Machine-learning estimates for materials that may not exist (not first-principles results).

Compound	Theory	Remark	Effective metal work function [eV]
crystalline AlW on amorphous Al2O3	ML-r2SCAN meta-GGA	a learned potential made the glass; this method failed a lab check	3.88
interface between crystalline Zr and HfSiO4	ML-r2SCAN meta-GGA	a learned potential made the glass; this method failed a lab check	3.91